Machine-learning estimates, not calculations

[ML-estimated r2SCAN+rVV10] NiAs (10-10) on a CoAl (110) substrate: work of separation W_sep = 2.34 J/m^2
[ML-estimated r2SCAN+rVV10] P6/mmm YB2(11-20) on P63/mmc CuScO2(10-10) (remark: this method failed a lab check: work of separation): work of separation W_sep = 1.32 J/m^2
[ML-estimated r2SCAN+rVV10] TiSi2 (001) (Cmcm) on a Ca (111) substrate: work of separation W_sep = 1.81 J/m^2
[ML-estimated r2SCAN+rVV10] DyH2 (110) on a Pt2Ge (10-10) substrate: work of separation W_sep = 2.6 J/m^2
[ML-estimated r2SCAN+rVV10] NbSi2 (10-10) on an AgI (110) substrate (remark: this method failed a lab check: work of separation): work of separation W_sep = 1.33 J/m^2
[ML-estimated r2SCAN+rVV10] WTe2 (001) on an OsAs2 (010) substrate (remark: this method failed a lab check: work of separation): work of separation W_sep = 0.42 J/m^2
[ML-estimated r2SCAN+rVV10] GaAs (110) on a CaGeN2 (001) substrate: work of separation W_sep = 1.18 J/m^2
[ML-estimated r2SCAN+rVV10] Cu2GeTe3 (101) on a CaPtO3 (010) substrate (remark: this method failed a lab check: work of separation): work of separation W_sep = 1.39 J/m^2